Estimates, from a fitted model

Columns: ML-estimated formation enthalpy [eV/atom]; ML-estimated thermal conductivity κ [W/(m K)]
Hg3Sb2 (P42/nmc, #137) is 0.03 5.2
Ru3B is -0.13 17.7
K13Ge4 is -0.15 0.86
I4/mmm Gd0.8Ho0.2Ga8Fe3.96 is -0.33 9.2
C5I3 is 0.48 3.96
SmYO3 is -3.87 2.53
Si2Mn is -0.28 10.3
AgC3 is 0.59 15.0
Mg2NBr is -1.28 4.70
Al2BiF9 is -3.30 1.96
WNi12 is -0.03 30.2
B2PtF6 is -2.42 2.53
CeGa is -0.65 5.1
Nd4O8Si is -3.70 1.84
Dy3Zr2 is -0.09 8.5
Nd2Ti4NiO12 is -3.25 1.90
GdNi0.2In1.8 (P63/mmc, #194) is -0.57 13.7
Ga2CuPd is -0.43 41.7
TlW3 is 0.38 19.9
TaHo4 is -0.01 10.3
PmPSe3 is -1.16 1.11
Lu2Mn2Se7 is -1.20 1.61
YBrO is -3.31 3.88
molybdenum tetrachloride is -1.02 3.15